# Values estimated by a neural network for real and hypothetical materials

Fm3̄m Cu (100) contact on Aea2 Si₂CN₄ (100) by ML-r2SCAN+rVV10 with HSE06 band edges (remark: this method failed a lab check) -> n-type SBH 3.32 eV
P6₃/mmc AlTi₄N₃ (0001) contact on R3̄m Sr₂NBr (101̄4) by ML-r2SCAN+rVV10 with HSE06 band edges (remark: this method failed a lab check) -> n-type SBH 0.49 eV
P6/mmm CoSn (101̄0) contact on Pmn2₁ Cu₂HgSiS₄ (010) by ML-r2SCAN+rVV10 with HSE06 band edges (remark: this method failed a lab check) -> n-type SBH 0.59 eV
Pa3̄ PdSb₂ (111) contact on I4̄2d AgAlTe₂ (101) by ML-r2SCAN+rVV10 with HSE06 band edges (remark: this method failed a lab check) -> n-type SBH 1.21 eV
P4/mbm Ta₃B₂ (110) contact on 4H SiC (101̄0) by ML-r2SCAN+rVV10 with HSE06 band edges (remark: this method failed a lab check) -> n-type SBH 1.52 eV
Pnma Ru₂Si (001) contact on I4̄2d CuGaS₂ (103), coincidence cell 2 by ML-r2SCAN+rVV10 with HSE06 band edges (remark: this method failed a lab check) -> n-type SBH 1.25 eV
Pm3̄m VRh₃ (100) contact on Pna2₁ BiInO₃ (110) by ML-r2SCAN+rVV10 with HSE06 band edges (remark: this method failed a lab check) -> n-type SBH 1.70 eV
Pnnm CuSe₂ (010) contact on Fm3̄m Mg₂Si (111) by ML-r2SCAN+rVV10 with HSE06 band edges (remark: this method failed a lab check) -> n-type SBH 0.41 eV
P3̄m1 PtSe₂ (0001) contact on I4/mmm Bi₂O₂Se (101) by ML-r2SCAN+rVV10 with HSE06 band edges (remark: this method failed a lab check) -> n-type SBH 0.51 eV
Pm3̄n Nb₃Pt (100) contact on F4̄3m CdTe (110) by ML-r2SCAN+rVV10 with HSE06 band edges (remark: this method failed a lab check) -> n-type SBH 0.09 eV
P6₃/mmc MnAs (101̄0) contact on F4̄3m LiCdN (110) by ML-r2SCAN+rVV10 with HSE06 band edges (remark: this method failed a lab check) -> n-type SBH -0.35 eV
P6/mmm BaAg5(0001) on P42/mnm Bi2MgO6(101), fit 2 by ML-r2SCAN+rVV10 with HSE06 band edges (remark: this method failed a lab check) -> n-type SBH -1.02 eV
Pm3̄m TiRe (100) contact on Pnma Ca₂Ge (100) by ML-r2SCAN+rVV10 with HSE06 band edges (remark: this method failed a lab check) -> n-type SBH 0.21 eV
P6₃/mmc CuS (0001) contact on Pnma Ba₃GeO (010) by ML-r2SCAN+rVV10 with HSE06 band edges (remark: this method failed a lab check) -> n-type SBH 0.63 eV
P6₂22 NbGe₂ (101̄0) contact on F4̄3m BeS (100) by ML-r2SCAN+rVV10 with HSE06 band edges (remark: this method failed a lab check) -> n-type SBH 1.77 eV
I4₁/amd Sn (110) contact on I4̄2m Zr₃GeO₈ (101) by ML-r2SCAN+rVV10 with HSE06 band edges (remark: this method failed a lab check) -> n-type SBH 1.89 eV
I41md TaP(001) on R-3c GaF3(10-14), fit 4 by ML-r2SCAN+rVV10 with HSE06 band edges (remark: this method failed a lab check) -> n-type SBH 1.51 eV
Pm-3m ScPt(110) on P42/mnm FeF2(001) by ML-r2SCAN+rVV10 with HSE06 band edges (remark: this method failed a lab check) -> n-type SBH 1.77 eV
I4/mmm In (101) contact on R3c BiAlO₃ (112̄0) by ML-r2SCAN+rVV10 with HSE06 band edges (remark: this method failed a lab check) -> n-type SBH 0.68 eV
I4/mmm MoSi₂ (110) contact on P2₁/m In₆S₇ (001) by ML-r2SCAN+rVV10 with HSE06 band edges (remark: this method failed a lab check) -> n-type SBH 0.11 eV
P3̄1m Ta₂N (101̄0) contact on R3̄c GaF₃ (011̄2) by ML-r2SCAN+rVV10 with HSE06 band edges (remark: this method failed a lab check) -> n-type SBH 1.16 eV
P3̄m1 Sb₂Te (0001) contact on R3̄ La₄Ti₃O₁₂ (0001) by ML-r2SCAN+rVV10 with HSE06 band edges (remark: this method failed a lab check) -> n-type SBH 2.49 eV
Pnma TiSi(210) on R-3m CuAlO2(01-12) by ML-r2SCAN+rVV10 with HSE06 band edges (remark: this method failed a lab check) -> n-type SBH 1.57 eV
Pm-3m YMg(110) on Ima2 Ba2In2O5(100) by ML-r2SCAN+rVV10 with HSE06 band edges (remark: this method failed a lab check) -> n-type SBH -0.19 eV